All results below come from a machine-learned surrogate that estimates what the named method would give; none is a calculation or measurement. Some random noise has been added.

Based on ML-estimated HSE06, the binding energy (neutral pair relative to its separate neutral parts, positive if bound) for the Fe_i defect and substitutional Na on the Hf site in adjacent positions in the HfO2 (Pca21) lattice is estimated at 6.3 eV.
Entry for Pd substituting for Ge paired with an extra Cl atom between lattice sites at nearest-neighbour distance in rutile GeO2: ML-estimated HSE06 binding energy (neutral pair relative to its separate neutral parts, positive if bound) = 1.42 eV.
According to ML-estimated HSE06, the pair dissociation energy (energy needed to split the neutral pair into isolated neutral defects) for the Cu adatom adjacent to substitutional Si on the W site in monolayer WSe2 equals 2.5 eV.
For the Mn_i defect with a single F interstitial as its nearest neighbour in rutile TiO2, the binding energy (energy released when two neutral defects form a neutral pair) at the ML-estimated HSE06 level of theory is 3.19 eV.
Evaluating the pair stabilization energy (energy saved by combining two neutral defects into a neutral complex) for the O interstitial and interstitial W on neighbouring sites in CeO2 (Fm-3m) with ML-estimated HSE06 gives about 2.56 eV.
Our ML-estimated HSE06 estimate of the binding energy (separated minus paired, all defects neutral) for interstitial Ru in the first coordination shell of the Ru-on-Be substitution in BeO is 0.79 eV.
The entry for a single H interstitial in the first coordination shell of a single Cr interstitial in bulk 2H-WS2 records the ML-estimated HSE06 pair binding strength (energy by which the neutral pair lies below its separate neutral constituents) as 1.5 eV.
ML-estimated HSE06 | the nearest-neighbour pair of Ti substituting for Al and a vacancy left by a missing Al atom in rhombohedral LaAlO3 | binding energy (energy released when two neutral defects form a neutral pair) | 4.26 eV
For the pairing energy (isolated neutral defects minus neutral pair, positive if bound) of the Cd-on-Zr substitution paired with the Al_Hf substitutional defect at nearest-neighbour distance in Hf0.5Zr0.5O2 in hafnia's polar orthorhombic form, with Hf and Zr in alternate (001) planes, ML-estimated HSE06 yields 0.2 eV.
In ML-estimated HSE06, the pair stabilization energy (energy saved by combining two neutral defects into a neutral complex) associated with the nearest-neighbour configuration of Si occupying one As site and one Sb atom in place of a host B atom in zinc-blende BAs is 2.8 eV.
With ML-estimated HSE06, the neutral-pair binding energy for Ga at a site normally held by Si and Sc at a site normally held by Si in adjacent positions in the SiO2 (P3221) lattice is 0.7 eV.
The short answer is that the ML-estimated HSE06 pair binding energy (energy of the isolated neutral defects minus that of the neutral pair) for a complex of a single Mo interstitial and substitutional N on the O site at nearest-neighbour separation in bixbyite Sc2O3 is 4.1 eV.
Within the ML-estimated HSE06 approximation, the defect-defect binding energy for an adsorbed Pd atom next to the Mg-on-W substitution in monolayer WS2 (remark: all defects neutral) takes the value 2.3 eV.
For the first-neighbour pair formed by the Mn-on-Sn substitution and the Sr-on-Sn substitution in SnO, the pair binding energy (neutral charge states, negative if unbound) expected from ML-estimated HSE06 is 0.51 eV.
Using ML-estimated HSE06, we find that the defect binding energy (pair and separate parts all uncharged, positive means bound) for orthorhombic Si2N2O containing the N monovacancy and La substituting for Si as nearest neighbours is 3.3 eV.
If you need the defect-pair binding energy (all species neutral, positive for attraction) for one As atom in place of a host O atom next to Al on the In sublattice in bixbyite In2O3, ML-estimated HSE06 gives about 0.1 eV.
Using ML-estimated HSE06, we find that the binding energy (energy released when two neutral defects form a neutral pair) for an added W atom on top of the layer as a nearest neighbour of O on the Se sublattice in monolayer WSe2 is 0.20 eV.
At the ML-estimated HSE06 level, the binding energy (cost of moving the two defects far apart, all species neutral) for N at an interstitial site directly beside vanadium at a site normally held by In in zinc-blende InP is 2.8 eV.
